# Neural-network predictions for real and hypothetical materials (not calculations)

[ML-r2SCAN with HSE06 band edges] GaPO4 (P3121), interstitial H, in the growth that favours it most (remark: further charges may be stable): formation energy with the Fermi level at midgap = 1.1 eV
[ML-r²SCAN] C18H20Au2N8 (P-1), (H_C + C_H) defect complex, charge: 0: total energy change on exchanging the positions of two nearby atoms = 0.9 eV
[ML-r²SCAN] Co3B2 (100) (Pnma): workfunction = 4.6 eV
[ML-HSE06 with spin–orbit coupling] Al0.5In0.5As/Al0.625In0.375As heterojunction, (001) orientation, at the in-plane lattice constant of AlAs0.75Sb0.25 (remark: this method failed a lab check): band offset CBM(second layer) − CBM(first layer) = 0.2 eV